Learned estimates of DFT results for real and hypothetical materials (not simulated directly):

TiGa2Al2 (space group Cmcm), (150) surface by ML-r2SCAN → ΔE_H* (r2SCAN) -0.30 eV
orthorhombic HfSi(210) (space group Pnma, no. 62) by ML-RPBE → H adsorption energy (RPBE) -0.06 eV
orthorhombic Al5Ru(001) (space group Cmmm, no. 65) by an ML model of the study of adsorption in HSE06 (starting from r2SCAN+rVV10's structures) → adsorption energy E_ads of CO calculated with the HSE06 hybrid functional -0.88 eV
Ti8O7 (space group Fm-3m), (100) surface by ML-r2SCAN → energy of adsorption of CO (r²SCAN meta-GGA) -3.54 eV